Formula & Functional & Remark & Result \\
\hline
amorphous Te-Si-Ge-Sb-Ga (22 at.% Si, 17 at.% Ge, 14 at.% Sb and 9 at.% Ga, balance Te) & ML-r2SCAN+D3 & a learned potential made the glass & predicted band gap excluding tail states 1.15 eV \\
amorphous Se-Sb-Si (10 at.% Sb and 3 at.% Si, balance Se) & ML-r2SCAN+D3 & a learned potential made the glass & predicted band gap excluding tail states 1.39 eV \\
amorphous Al49Sb44Ti7 oxide & ML-hybrid DFT (HSE06) & a learned potential made the glass & predicted Eg including tail states 4.07 eV \\
amorphous Se-Te-As-Ge (23 at.% Te, 16 at.% As and 14 at.% Ge, balance Se) & ML-hybrid DFT (HSE06) & a learned potential made the glass & predicted band gap excluding tail states 1.91 eV \\